However they are worded, all statements below give machine-learned estimates of the named method's results, not calculations or measurements. Some random noise has been added.

In ML-estimated r2SCAN, the work of separation associated with ReB2(11-20) covered first with Zr at a coverage of 0.92 ML and then with Sn(100) (remark: not checked against measurements) is 2.60 J/m^2.
Modelling Mo at an interstitial site at the boundary between SiGe(001) and a film of Y2In (relaxed from COD 1539401) (remark: an idealized interface) with ML-estimated r2SCAN, one finds that the segregation energy per dopant atom is -2.5 eV.
Entry for the Co_i defect at the interface of Si(110) with an overlayer of YB12 (relaxed from COD 2310102) (remark: an idealized interface): ML-estimated r2SCAN dopant segregation energy (best interface site relative to the semiconductor interior, negative if the interface is preferred) = about -0.66 eV.
We consider the chromium–sulfur complex (Cr$_{i}$–S$_{i}$) in diamond-cubic germanium (Fd$\bar{3}$m), for which the ML-estimated HSE06 E$_{bind}$ (energy released on pairing) for neutral defects is 1.39 eV.
For an overlayer of Sn(100) on SnO2(101) with a sheet density of 2.8e14 O atoms per cm² at the buried interface (remark: not checked against measurements), we find the ML-estimated r2SCAN relaxed film-substrate work of separation to be 1.1 J/m^2.
The pair binding energy (positive if bound) for neutral pair from neutral constituents that ML-estimated HSE06 assigns to the Zn_{i}-Li_{Si} associate in sinoite (disilicon dinitride oxide) is about 6.72 eV.
For Br on Te's site next to Co on Cd's site in zinc-blende CdTe (F-43m), ML-estimated HSE06 gives the E_b (positive if bound) for neutral defects as about 0.4 eV.
